| Compound | Method | Density [g/cm³] |
|---|---|---|
| a-Te₀.₄₃Si₀.₂₆Se₀.₁₇Ge₀.₁₄ | an ML model of a learned potential | 4.2 |
| a-S₀.₃₂Se₀.₂₇As₀.₂₆Ge₀.₁₅ | an ML model of a learned potential | 3.5 |
| a-S₀.₅₈As₀.₁₉Ge₀.₁₂Sb₀.₀₇Ga₀.₀₄ | an ML model of a learned potential | 3.2 |
| amorphous silicon tantalum yttrium oxynitride (Ta/(Si+Ta+Y) = 0.27, Y/(Si+Ta+Y) = 0.16, N/(N+O) = 0.23) | an ML model of a learned potential | 4.5 |
| amorphous Mg40Ta26Al24Si10 oxide | an ML model of a learned potential | 4.7 |
| amorphous Si69Ti20Sc11 oxide | an ML model of a learned potential | 2.5 |
| a-Se₀.₅₇Si₀.₂₅Sb₀.₁₁Ge₀.₀₇ | an ML model of a learned potential | 3.7 |
| a-S₀.₄₇Ge₀.₂₉As₀.₂₄ | an ML model of a learned potential | 3.3 |
| amorphous La52Ta48 oxide | an ML model of a learned potential | 6.1 |
| a-Te₀.₅₆As₀.₃₄Ga₀.₁ | an ML model of a learned potential | 5.3 |
| amorphous As40Ca36Al24 oxide | an ML model of a learned potential | 3.5 |
| a-Si₀.₆₂Sr₀.₃₈O₁.₆₂ | an ML model of a learned potential | 3.2 |